Surrogate-model predictions

| formula | symmetry | system | functional | migration energy barrier [eV] |
|---|---|---|---|---|
| trigonal TlGeSe3 | P31, No. 144 | diffusion of interstitial Se, path: the easiest | ML-HSE06 on a learned potential's paths | 0.51 |
| ZnIn2GeO6 | R3 | Zn migration by the vacancy mechanism, charge: 2, path: the easiest | ML-HSE06 on a learned potential's paths | 2.59 |
| orthorhombic Na2Li2NbP3O12 | Pnn2, No. 34 | Na vacancy diffusion, ion charge: 1, path: the easiest | ML-HSE06 on a learned potential's paths | 0.74 |
| hexagonal TmHS | P-6m2, No. 187 | Tm vacancy diffusion, ion charge: 2, path: the easiest | ML-HSE06 on a learned potential's paths | 2.97 |